ML-DFT-r2SCAN gives InGaF4 (space group Pnma) an ε_elec from r2SCAN of 3.20. ML-DFT-r2SCAN predicts that orthorhombic Al16Ga16SbAs31 (space group Fmm2, no. 42) has an ε_elec from r2SCAN of 9.9. ML-HSE06, on the structure from r²SCAN predicts that monoclinic MoSnSr2O6 (space group P21/c, no. 14) has a high-frequency dielectric constant (HSE06) of 4.51. ML-DFT-HSE06 gives trigonal Co2La4O9 (space group P-3c1, no. 165) an optical dielectric constant of 4.76. ML-DFT-r2SCAN predicts that monoclinic Cu3Te2O6Cl2 (space group C2/m, no. 12) has an ε_elec from r2SCAN of 4.64. ML-DFT-HSE06 gives NiTiO3 (space group R-3) an optical dielectric constant of 5.09. ML-HSE06+D3 gives Li5La3Ag4Bi4Sb2 (space group P-4m2) an optical dielectric constant of 17.2. ML-r²SCANh predicts that Ag2HgGeSeS3 (space group P1) has an optical dielectric constant of 6.92. ML-DFT-HSE06 predicts that orthorhombic IrAsSe (space group Pca21, no. 29) has an optical dielectric constant of 13.6. ML-DFT-HSE06 gives orthorhombic AlScCdS4 (space group Imma, no. 74) an optical dielectric constant of 5.84. ML-DFT-r2SCAN predicts that MgAl2SnP4 (space group Pc) has an optical dielectric constant of 7.91. ML-r²SCAN+U and HSE06 predicts that K2MgCoF6 (space group P1) has an optical dielectric constant of 2.09. ML-r²SCAN+U and HSE06 predicts that monoclinic Ti4Ga2Ba2O13 (space group C2/m, no. 12) has an optical dielectric constant of 4.23. ML-DFT-HSE06 gives AgH6C13N7 (space group P21/c) an optical dielectric constant of 2.89. ML-DFT-r2SCAN predicts that Sr2CaTi3O9 (space group P6522) has an optical dielectric constant of 5.32. ML-DFT-r2SCAN gives cubic Mg6GeO8 (space group Fm-3m, no. 225) an optical dielectric constant of 2.96.